Rough figures, taken from calculations and perturbed at random

crystal, space group, system, theory, result
zircon-type HfSiO₄, -, complex of Y replacing Hf and Y replacing Hf, approximate DFT-HSE06, transition level below conduction band (0/-1) 6.36 eV
CuAu-I ordered InGaAs2, P-4m2, "Si on Ga's site next to a vacancy of As, an ordered alloy", approximate DFT-HSE06, binding energy (positive if they attract) (between neutral defects) 0.19 eV
cubic Y₂O₃, #206, complex of the O self-interstitial and the O self-interstitial, approximate DFT-HSE06, transition level above valence band (+1/0) 0.47 eV
α-Al₂O₃, #167, complex of Mg replacing Al and C replacing O, approximate DFT-HSE06, binding energy (positive if they attract) (C_O(+3) + Mg_Al(-1) → C_O–Mg_Al(+2)) 1.73 eV